ML estimates.

ML-r2SCAN+D4 run on HgBe4I10 [I-4] finished: bulk modulus = 9.0 GPa
ML-r2SCAN+rVV10 run on RbBe3Bi [Cmcm] finished: bulk modulus = 27.6 GPa
ML-r²SCAN run on Au(O2)F [C2221] finished: bulk modulus = 39.1 GPa
ML-r²SCAN run on Re5Ni3 [P4/mmm] finished: bulk modulus = 323 GPa
ML-r²SCAN run on Hf8AlIrC4 [Cmcm] finished: bulk modulus = 180 GPa
ML-r²SCAN run on SrTi6CdCo10 [R3m] finished: bulk modulus = 123 GPa
ML-r²SCAN run on Fe4Pd [Pmmn] finished: bulk modulus = 174 GPa
ML-r2SCAN+rVV10 run on K6Na2Sr3H12SCl [R-3c] finished: bulk modulus = 21.0 GPa